# Learned estimates of DFT results for possibly hypothetical materials (not calculations)

When monolayer tin disulfide in contact with palladium(110) is calculated with ML-r2SCAN+rVV10 with HSE06 band edges (remark: this method failed a lab check), the electron barrier height is 0.39 eV.
We ran ML-DFT (r2SCAN) on Ta3WMo2 in No. 123 and found that its modulus of rigidity is 76 GPa.
We ran ML-r2SCAN+U on ZnNiCl4 in Imma and found that its hole effective mass mh* is 2.34 m_0.
We ran ML-DFT (r2SCAN) on the (10-12) surface of Fe2Be3B in P63/mmc and found that its surface energy is 2.72 J/m2.